Neural-network predictions for possibly hypothetical materials.

Calculations on (SiO₂)₀.₅₁₂(B₂O₃)₀.₁₉(SrO)₀.₂₉₈ glass with ML-r²SCAN+rVV10 (remark: a learned potential made the glass) yield a density of 2.90 g/cm^3.
Calculations on amorphous Y47Nb27Ta16Si10 oxide with ML-r²SCAN+rVV10 (remark: a learned potential made the glass) yield a density of 5.44 g/cm^3.
With ML-r²SCAN+rVV10, we obtain for Ge₁₂As₄₀Sb₇Te₄₁ glass (at.%) (remark: a learned potential made the glass) a density of 5.32 g/cm^3.
Calculations on La₂O₃–Sc₂O₃ glass (79 mol% La₂O₃, 21 mol% Sc₂O₃) with ML-r²SCAN+rVV10 (remark: a learned potential made the glass) yield a density of 5.86 g/cm^3.